Estimated by a model fitted to DFT

formula	space group	system	functional	remark	result
C	Fd-3m	vanadium (V, which isn't a vacancy) on C's site next to interstitial C	ML-HSE06	shallow levels aren't counted	transition level above valence band (+1/0) 1.51 eV
bixbyite Sc2O3	-	Ag substituting for Sc paired with the S-on-O substitution at nearest-neighbour distance	ML-estimated HSE06	shallow levels aren't counted	energy of the +2/0 transition below the conduction band bottom 3.55 eV
InGaZnO4	P2/m	B_In-Mg_Ga complex, an ordered alloy	ML-predicted HSE06	-	binding energy (positive if they attract) (B_In(0) + Mg_Ga(-1) → B_In–Mg_Ga(-1)) 0.22 eV
hexagonal La2O3	P-3m1	Ca_La-Si_La pair	estimated HSE06	-	energy lowering upon pairing, Ca_La(0) + Si_La(+1) → Ca_La–Si_La(+1) 0.43 eV
β-Ga2O3	-	Ta on interstitial sites with charge +2	ML-r2SCAN	-	rate-limiting migration barrier 1.11 eV
bixbyite Y2O3	-	single Na interstitial and a single Si atom replacing Y side by side	estimated HSE06	-	pair binding energy (Si_Y(-2) + Na_i(0) → Si_Y–Na_i(-2)) 1.49 eV
alpha-quartz GeO2	-	substitutional W on the Ge sublattice beside substitutional Ba on the Ge sublattice	surrogate HSE06	-	charge-conserving binding energy for Ba_Ge(-1) + W_Ge(+2) → Ba_Ge–W_Ge(+1) 2.16 eV
α-Al2O3	-	Ta on interstitial sites carrying total charge +3	estimated r2SCAN	-	kinetic barrier to long-range diffusion 3.48 eV
MgO	Fm-3m	complex of a single C atom replacing O and the Mg_O substitutional defect at nearest-neighbour separation	ML-HSE06	shallow levels aren't counted	ε(+1/0) referenced to the valence band edge 3.72 eV
2H-WS2	P63/mmc	complex of In at a W site and a Na atom at an interstitial site	surrogate HSE06	-	binding energy (attraction positive) for In_W(-2) + Na_i(+1) → In_W–Na_i(-1) 0.88 eV
α-quartz SiO2	-	nearest-neighbor pair of a Cu interstitial and a Mg_Si substitution	surrogate HSE06	shallow levels aren't counted	+1/0 level relative to the VBM 2.43 eV
CdTe	-	0 state of vacancy-assisted Hf on Cd sites (with V_Cd), zinc-blende	ML-predicted r2SCAN	-	kinetic barrier to long-range diffusion 1.4 eV